TiO2(101) (anatase type)–Cu(111) interface by ML-r2SCAN+rVV10 with HSE06 band edges => electron barrier 0.1 eV
AlAs0.8125P0.1875/Ge on Si0.75Ge0.25(001) by ML-HSE06+SOC (remark: this method failed a lab check) => hole barrier from the first layer into the second -1.3 eV
Cu3VS4 (space group P-43m), Br on S's site by ML-HSE06 (remark: further charges may be stable) => transition level above valence band (+1/0) 0.5 eV
TiZnAs2O6 (space group Pm), (101) surface plane, from the bulk band edges by ML-HSE06 => ionization potential 7.3 eV
SnGe3Te4 (space group Pmn21), (010) surface, from the bulk band edges by ML-r2SCAN+rVV10 => ionization potential 4.3 eV
(La2O3)0.869(BaO)0.131 glass by ML-r²SCAN (remark: a learned potential made the glass) => static dielectric constant 25
lanthanum indium palladium oxide La2In3Pd4O12 (space group I4_1/a), (100) surface plane by ML-r²SCAN => work function 4.7 eV
intermetallic Sc2YCu2Al7 (space group R-3m) by ML-r²SCAN => plasma frequency 3.8 eV